Machine-learning estimates for materials that may not exist.

Compound; Space group; Theory; Bulk elastic modulus [GPa]
Ac2Mg7Ti14B7Ir8; C2; ML-DFT-r2SCAN; 127
Zr6Sn3C4; P63/mmc; ML-DFT-PBEsol; 146
Zr24GeO47; P1; ML-DFT-PBEsol; 186
Na3InO4; Pnma; ML-r²SCAN+U; 55
C16H16Se2; P21/c; ML-r²SCAN+rVV10; 10.9
HfAl2Ge; R-3m; ML-DFT-r2SCAN; 109
Pd4Pt4ScS; P2/m; ML-DFT-r2SCAN; 182
GdAg3Se3; P-1; ML-DFT-r2SCAN; 50.9
C16H14Sc2N6O5; C2; ML-r²SCAN+rVV10; 20.5
CaScSi4N7; P63mc; ML-DFT-r2SCAN; 203
Mn3Ni4Al; I4/mmm; ML-DFT-r2SCAN; 159
As4InSe3; I4/mmm; ML-DFT-PBEsol; 73